These calculated values have been blurred a little, so none is exact.

Evaluating the maximum E_saddle among steps that move the dopant for Re migration by the vacancy mechanism in Ru (P63/mmc, hcp, on Ru's site, paired with a vacancy of Ru) with approximate DFT (r2SCAN) gives 2.36 eV.
The approximate hybrid DFT (HSE06) ε(+/0) − E_v for the complex formed by substitutional yttrium on the hafnium site and substitutional silicon on the hafnium site in o-hafnium oxide (#29) (remark: the host may rearrange around Si_Hf–Y_Hf(+1)) is 0.3 eV.
For the complex formed by substitutional strontium on the hafnium site and substitutional gallium on the hafnium site in HZO (HfZrO4) (#7, an ordered alloy) (remark: the host may rearrange around Ga_Hf–Sr_Hf(0)), we find the approximate PBE0 association energy (energy released on pairing) for (Ga_{Hf}-Sr_{Hf})× formed from Ga_{Hf}× + Sr_{Hf}× to be about 1.05 eV.
Within approximate hybrid DFT (HSE06), the association energy (energy released on pairing) for neutral defects for Mg on Al's site next to Si on Al's site in theta-Al2O3 (C2/m) comes to about 6.96 eV.
In this work, the valence band step from Si to Ge for the Ge/Si(111) interface at the approximate hybrid DFT (HSE06) level is about 0.86 eV.
Density functional theory with approximate hybrid DFT (HSE06) puts the E_c − ε(0/-) for Hf on Si's site next to a vacancy of O in α-quartz SiO2 (P3221) at 0.76 eV.
When Al on Si's site next to Ge on Si's site in diamond cubic Si (Fd-3m) is treated with approximate hybrid DFT (HSE06), the association energy (energy released on pairing) for neutral defects is about 0.5 eV.
The predicted E(solute at interface) − E(solute in bulk In0.25Ga0.75As) for In0.25Ga0.75As on (001) GaAs with C substitution for As at the interface (0.78×10¹⁴ per cm²), using approximate DFT (r2SCAN), is about 0.04 eV.
If approximate HSE06 with spin–orbit coupling is used for a GaSb/AlSb heterostructure, (001) orientation, at the in-plane lattice constant of Al0.75Ga0.25Sb, the resulting conduction band step from the first layer to the second layer is about 0.44 eV.
For the E_seg per defect of the Cu Σ5(210) grain boundary with C at both interstitial site 1 and the loose substitutional site plus a vacancy at the tight site, approximate DFT (r2SCAN) yields -1.40 eV.
Q: What is the approximate DFT (r2SCAN) E_seg per defect for a (10-11) grain boundary in Ru with C in hole 1? A: -0.50 eV.
